Estimated by a model fitted to DFT

HfZrO4 [Pc], nearest-neighbour configuration of substitutional Fe on the Hf site and one Sb atom in place of a host Zr atom, an ordered alloy by ML-HSE06 → binding energy for all-neutral constituents 3.48 eV
monoclinic ZrO2 [P21/c], nearest-neighbour configuration of the Mn-on-Zr substitution and substitutional Ca on the Zr site by ML-predicted HSE06 → reaction energy gain for Ca_Zr(0) + Mn_Zr(+1) → Ca_Zr–Mn_Zr(+1) 0.58 eV
wurtzite GaN [P63mc], B_Ga-Co_i complex by ML-predicted HSE06 → binding energy of the complex formed via B_Ga(0) + Co_i(+3) → B_Ga–Co_i(+3) 1.38 eV
cubic diamond (C), complex of the Cu_i defect and the H_i defect at nearest-neighbour separation by surrogate HSE06 → association energy for Cu_i(+1) + H_i(+1) → Cu_i–H_i(+2) -0.75 eV
rutile (TiO2), nearest-neighbor pair of a Ni interstitial and interstitial Cl by estimated HSE06 → stabilization energy of the pair in Cl_i(+1) + Ni_i(+2) → Cl_i–Ni_i(+3) 0.15 eV
alpha-Al2O3, Ca_Al-Sn_Al pair by ML-estimated HSE06 → energy gain upon Ca_Al(-1) + Sn_Al(-1) → Ca_Al–Sn_Al(-2) -0.17 eV
4H-SiC, first-neighbour pair formed by Ti on the Si sublattice and one S atom in place of a host Si atom by estimated HSE06 → pair binding energy for a Fermi level at the conduction band's bottom 0.65 eV
zinc-blende GaSb, one Cl atom in place of a host Sb atom paired with one Ga atom in an interstitial position at nearest-neighbour distance by ML-predicted HSE06 → binding energy for Cl_Sb(0) + Ga_i(+1) + e⁻ → Cl_Sb–Ga_i(0) 1.18 eV
SiGe, ordered as zinc blende (the real alloy is random), single Ru atom replacing Si with the O-on-Si substitution as its nearest neighbour by estimated HSE06 → charge-neutral pair binding energy 0.63 eV
diamond-cubic Ge, S on Ge's site next to interstitial K by ML-estimated HSE06 → binding energy, neutral complex from neutral partners 0.7 eV
α-quartz GeO2 [P3121], complex of aluminum in place of one germanium atom and magnesium in place of one germanium atom by ML-estimated HSE06 → binding energy with the Fermi level at the conduction band's bottom -1.64 eV
diamond cubic Si [Fd-3m], N_i-Ni_i pair by surrogate HSE06 → binding energy for N_i(-1) + Ni_i(0) → N_i–Ni_i(-1) 0.86 eV
tungstenite (WS2) [P63/mmc], substitutional Be on the W site as a nearest neighbour of a vacant S site by ML-HSE06 → fixed-charge binding energy (q = -3) 0.56 eV
cubic GaAs, first-neighbour pair formed by one Li atom in an interstitial position and the C_Ga substitutional defect by estimated HSE06 → fixed-charge binding energy (q = +2) -0.2 eV
monoclinic HfO2 [P21/c], Lu on Hf's site next to P on Hf's site by ML-HSE06 → binding energy (positive if they attract) (Lu_Hf(-1) + P_Hf(-1) → Lu_Hf–P_Hf(-2)) 0.04 eV
bixbyite In2O3, C on O's site next to Y on In's site by surrogate HSE06 → binding energy (positive if they attract) (C_O(+2) + Y_In(0) → C_O–Y_In(+2)) -0.16 eV
zircon (ZrSiO4), Ag atom occupying a Si site next to W substituting for Zr by estimated HSE06 → pair binding energy for a Fermi level at mid-gap 2.45 eV
cubic BAs, first-neighbour pair formed by Na on the B sublattice and a single Na atom replacing B by surrogate HSE06 → binding energy (positive if they attract) (Fermi level at the valence band's top) 1.43 eV
wurtzite AlN, complex of germanium in place of one aluminum atom and an oxygen interstitial by ML-estimated HSE06 → neutral-state association energy 2.18 eV
zinc-blende GaP [F-43m], Sc on the Ga site paired with Zn replacing a Ga atom by ML-HSE06 → binding energy (positive if they attract) (between neutral defects) 0.02 eV
α-quartz SiO2 [P3221], 1NN complex of S on the O sublattice with P occupying one Si site by estimated HSE06 → charge-conserving binding energy for P_Si(+1) + S_O(+1) → P_Si–S_O(+2) -1.28 eV
β-Ga2O3, one Al atom in place of a host Ga atom paired with one Co atom in an interstitial position at nearest-neighbour distance by surrogate HSE06 → energy released by the reaction Al_Ga(0) + Co_i(+1) → Al_Ga–Co_i(+1) -0.04 eV
h-BN, Ga-on-N substitution immediately neighbouring Zn occupying one B site by estimated HSE06 → energy gain upon Ga_N(-2) + Zn_B(-1) → Ga_N–Zn_B(-3) -1.04 eV
2H-WSe2 [P63/mmc], Al on W's site next to F on Se's site by ML-HSE06 → binding energy (positive if they attract) (between neutral defects) 2.05 eV